Machine-learning estimates, not calculations

{"compound": "CoSi(110) grown on Rh(100)", "method": "ML-predicted r2SCAN+rVV10", "interfacial work of separation [J/m²]": 4.41}
{"compound": "P63/mmc Mg(0001) on I4/m Nb4N5(100)", "method": "ML-predicted r2SCAN+rVV10", "interfacial work of separation [J/m²]": 2.09}
{"compound": "LaSe(100) grown on SrCl2(111)", "method": "ML-predicted r2SCAN+rVV10", "remark": "this method failed a lab check: work of separation", "interfacial work of separation [J/m²]": 0.48}
{"compound": "CuSbS2(001) grown on V2MoO8(010)", "method": "ML-predicted r2SCAN+rVV10", "interfacial work of separation [J/m²]": 0.64}
{"compound": "PdCoO2(0001) grown on MoP(0001)", "method": "ML-predicted r2SCAN+rVV10", "interfacial work of separation [J/m²]": 5.49}
{"compound": "Fe(100) grown on KO(010)", "method": "ML-predicted r2SCAN+rVV10", "remark": "this method failed a lab check: work of separation", "interfacial work of separation [J/m²]": 1.61}
{"compound": "Fddd RuAl2(101) on P63/mmc GaS(0001)", "method": "ML-predicted r2SCAN+rVV10", "interfacial work of separation [J/m²]": 0.46}
{"compound": "Dy(0001) grown on Al(111)", "method": "ML-predicted r2SCAN+rVV10", "interfacial work of separation [J/m²]": 2.48}
{"compound": "LaRh2(111) grown on NaF(100)", "method": "ML-predicted r2SCAN+rVV10", "remark": "this method failed a lab check: work of separation", "interfacial work of separation [J/m²]": 0.48}
{"compound": "TaSb2(10-1) grown on A15 W(111)", "method": "ML-predicted r2SCAN+rVV10", "interfacial work of separation [J/m²]": 3.05}
{"compound": "P63/mmc Mg(10-10) on R-3c NdAlO3(10-11)", "method": "ML-predicted r2SCAN+rVV10", "remark": "this method failed a lab check: work of separation", "interfacial work of separation [J/m²]": 1.21}
{"compound": "Fm-3m CoSi2(111) on Im-3m Cr(111)", "method": "ML-predicted r2SCAN+rVV10", "interfacial work of separation [J/m²]": 4.07}